Pd3RhGe (No. 74) by ML-DFT-r2SCAN => minimum plasma frequency 3.29 eV
IrAl4Ca (No. 51) by ML-DFT-r2SCAN => minimum plasma frequency 3.34 eV
Al4Pd6Sr (No. 187) by ML-DFT-r2SCAN => minimum plasma frequency 3.82 eV
Ba2Be9Ni3As8 (Cmmm) by ML-DFT-r2SCAN => minimum plasma frequency 0.77 eV
Rh2In4VTi3Zr2 (No. 123) by ML-DFT-r2SCAN => minimum plasma frequency 1.31 eV
PdIr43Ga14Sc14Mg7 (No. 1) by ML-DFT-r2SCAN => minimum plasma frequency 1.87 eV
Al2Ni5Ca (No. 71) by ML-DFT-r2SCAN => minimum plasma frequency 3.55 eV
TmTi2Ir2 (P4/mbm) by ML-DFT-r2SCAN => minimum plasma frequency 2.86 eV
Tl4ZrSm2Te (No. 166) by ML-DFT-r2SCAN => minimum plasma frequency 2.50 eV
Zn11CoBa (No. 12) by ML-DFT-r2SCAN => minimum plasma frequency 2.79 eV
Fe24In2V3Sc9Ce14 (No. 139) by ML-DFT-r2SCAN => minimum plasma frequency 1.40 eV
Zn5Rh6Zr (No. 65) by ML-DFT-r2SCAN => minimum plasma frequency 4.20 eV
BaPtSr4 (No. 11) by ML-DFT-r2SCAN => minimum plasma frequency 1.57 eV
IrSn2Zn2Hf (No. 166) by ML-DFT-r2SCAN => minimum plasma frequency 3.10 eV
BaLa3Te4Se (I-4) by ML-r2SCAN+rVV10 => minimum plasma frequency 1.62 eV
PtCu (P-3m1) by ML-DFT-r2SCAN => minimum plasma frequency 4.87 eV